Estimated by a model fitted to DFT

| formula | method | remark | result |
|---|---|---|---|
| F-43m InSb(110) on Fm-3m NaCl(100) | estimated r2SCAN+rVV10 | - | interface separation energy 0.17 J/m^2 |
| P63/mmc La(0001) on Pnma Cr3C(001) | estimated r2SCAN+rVV10 | - | interface separation energy 3.09 J/m^2 |
| I-42d CuBS2(101) on Fm-3m Rb2TeCl6(100) | estimated r2SCAN+rVV10 | - | interface separation energy 0.32 J/m^2 |
| Pnma ZrGe(110) on R-3m Ba2NF(10-14) | estimated r2SCAN+rVV10 | this method failed a lab check: work of separation | interface separation energy 1.39 J/m^2 |
| Ca(001) on TaN-ended TaN(10−11) (tungsten carbide structure) | estimated r2SCAN+rVV10 | this method has passed no lab check, and failed one on pairs that react | work of interfacial separation per unit area 2.64 J/m^2 |
| D0a TaNi3(010) on cubic LaPd3(110) | estimated r2SCAN+rVV10 | - | interface separation energy 4.02 J/m^2 |
| CaCu5-type ThIr5(0001) on trigonal Pr2O2Se(0001) | estimated r2SCAN+rVV10 | this method failed a lab check: work of separation | interface separation energy 2.05 J/m^2 |
| orthorhombic Ag2BaSnSe4(001) on orthorhombic BiVO4(010) | estimated r2SCAN+rVV10 | - | interface separation energy 0.46 J/m^2 |